Please note that all values here are machine-learned estimates of the indicated method's results, not actual calculations or measurements. Some random noise has been added.

With exchange and correlation described by ML-HSE06, the pair binding energy (energy of the isolated neutral defects minus that of the neutral pair) for the Li interstitial with one P atom in place of a host Sb atom as its nearest neighbour in zinc-blende GaSb is 0.10 eV.
Q: What is the ML-r2SCAN+rVV10 relaxed separation work for the Ni(001)-on-LiGaO2(010) (β-NaFeO2 structure) interface carrying N at 5.6 atoms per nm² (remark: this method failed a lab check: a work of adhesion's change between two substrates)? A: 0.89 J/m2.
Modelling silicon containing the Ag_i defect attached to the dopant-decorated vacancy Se2V with ML-HSE06, one finds that the incremental binding energy (separate cluster and interstitial minus the combined complex, all neutral) is about 3.47 eV.
The ML-HSE06 result for the association energy (energy released on pairing, with all species neutral) of the first-neighbour pair formed by S at an interstitial site and Hf at an interstitial site in ZnSe (F-43m) is about 3.3 eV.
The ML-r2SCAN value of the segregation energy per atom (most stable interface position minus a position inside the semiconductor) for the vanadium interstitial located at the Si(001)/VIr boundary (remark: an idealized interface) is -1.79 eV.
In this work, the pairing energy (isolated neutral defects minus neutral pair, positive if bound) for one Mo atom in an interstitial position and one P atom in place of a host As atom side by side in zinc-blende BAs at the ML-HSE06 level is 0.6 eV.
Property: segregation energy per dopant atom; system: substitutional S on the Si site at the buried interface of IrSi (MnP type)-covered Si(110) (remark: an idealized interface); ML-r2SCAN value: -2.29 eV.
The entry for an extra Pt atom between lattice sites at the LaRh2/Ge(110) interface (remark: an idealized interface) records the ML-r2SCAN segregation energy (best interface site versus semiconductor bulk, negative values favour pile-up) as about -2.5 eV.
Modelling Ga substituting for Si at the interface of Si(001) with an overlayer of amorphous Sc0.9Hf0.1O1.55 (remark: an idealized interface; a learned potential made the glass) with ML-r2SCAN, one finds that the segregation energy (negative when the best interface site is more stable than a site inside the semiconductor) is 0.4 eV.
Evaluating the defect-pair binding energy for the nearest-neighbour pair of an interstitial W atom and Mn on the Si sublattice in silicon (remark: all defects neutral) with ML-HSE06 gives 2.51 eV.
Going by ML-HSE06, the defect-pair binding energy (all species neutral, positive for attraction) for an interstitial Li atom and the Zn_La substitutional defect in adjacent positions in the hexagonal La2O3 lattice should be 4.7 eV.
ML-r2SCAN interfacial dopant segregation energy for a substitutional N atom at the interface of SiGe(110) with an overlayer of NbSi2 (remark: an idealized interface): about -2.8 eV.
